Estimates for ideal, clean interfaces

trirutile MgSb$_{2}$O$_{6}$(100) on top of orthorhombic BaCl$_{2}$(100) by ML-r²SCAN+rVV10 => work of separation 0.84 J/m²
cubic V$_{3}$Sb(100) on top of tetragonal NbAs(103) by ML-r²SCAN+rVV10 => work of separation 2.94 J/m²
tetragonal NbP(101) on top of cubic ZrO$_{2}$(111) by ML-r²SCAN+rVV10 (remark: this method failed a lab check: work of separation) => work of separation 1.28 J/m²
cubic BN(110) on top of cubic ZnSe$_{2}$(110) by ML-r²SCAN+rVV10 => work of separation 0.5 J/m²
Hf(0001) on a WSi$_{2}$(101) substrate by ML-r²SCAN+rVV10 (remark: this method has passed no lab check, and failed one on pairs that react) => work of separation 4.21 J/m²
orthorhombic ZnSiN$_{2}$(010) on top of monoclinic BiVO$_{4}$(010) by ML-r²SCAN+rVV10 => work of separation 2.11 J/m²
cubic ZrRh$_{3}$(100) on top of face-centered cubic Ag(110) by ML-r²SCAN+rVV10 => work of separation 3.06 J/m²
anti-Ruddlesden–Popper Ca$_{4}$Bi$_{2}$O(001) on top of orthorhombic Ag$_{2}$SiO$_{3}$(001) by ML-r²SCAN+rVV10 => work of separation 1.76 J/m²
F-43m GaSb(110) on Fm-3m Cs2PbCl6(110) by ML-r²SCAN+rVV10 => work of separation 0.74 J/m²
Cu(001) on a Nb$_{2}$O$_{5}$(100) substrate by ML-r²SCAN+rVV10 (remark: this method failed a lab check: a work of adhesion's change between two substrates) => work of separation 1.13 J/m²
tetragonal HfSiS(001) on top of cubic ZnSe(100) by ML-r²SCAN+rVV10 (remark: this method failed a lab check: work of separation) => work of separation 0.31 J/m²
tetragonal WSi$_{2}$(001) on top of cubic GaSb(110) by ML-r²SCAN+rVV10 (remark: this method failed a lab check: work of separation) => work of separation 1.51 J/m²
hexagonal AuSn(0001) on top of orthorhombic SrNb$_{6}$O$_{16}$(010) by ML-r²SCAN+rVV10 (remark: this method failed a lab check: work of separation) => work of separation 0.82 J/m²
rhombohedral MgB$_{9}$N(0001) on top of hexagonal WSe$_{2}$(0001) by ML-r²SCAN+rVV10 => work of separation 0.44 J/m²
cubic SrF$_{2}$(110) on top of cubic Mg$_{2}$Ge(111) by ML-r²SCAN+rVV10 => work of separation 0.89 J/m²
P-62m Pt2Ge(10-10) on Pnma Cr3C(001) by ML-r²SCAN+rVV10 => work of separation 4.96 J/m²